Estimated by a model fitted to DFT

## α-quartz SiO2 in P3221, Sc on Si's site next to interstitial Li
estimated HSE results
remark: shallow levels aren't counted
transition level ε(+/0) measured from the VBM: 0.57 eV

## gallium phosphide, beryllium-for-gallium substitution neighboring a nitrogen interstitial defect (Be_Ga–N_i)
surrogate HSE results
remark: shallow levels aren't counted
transition level ε(−/2−) measured from the VBM: 1.67 eV

## anatase titanium dioxide, bromine-for-oxygen substitution neighboring a hydrogen interstitial defect (Br_O–H_i)
ML-HSE results
remark: shallow levels aren't counted
transition level ε(4+/2+) measured from the VBM: 0.96 eV

## gallium nitride, carbon interstitial defect neighboring interstitial gallium (C_i–Ga_i)
estimated HSE results
remark: shallow levels aren't counted
transition level ε(3+/2+) measured from the VBM: 1.1 eV